Task: estimate the ML-HSE06 result for amorphous Ge30Si19Se20Te31 (remark: a learned potential made the glass).
Answer: estimated band gap E_g excluding band-tail states 1.61 eV